Estimated by a model fitted to DFT

Crystal, Case, Method, Remark, Result
zinc-blende ZnS, Se at a site normally held by S with a vacancy left by a missing Zn atom as its nearest neighbour, ML-estimated HSE06, shallow levels aren't counted, ε(+1/0) above the valence band maximum 0.6 eV
Si-I, Ni_i defect next to an extra Mn atom between lattice sites, ML-HSE06, -, pair binding energy at total charge 0 0.34 eV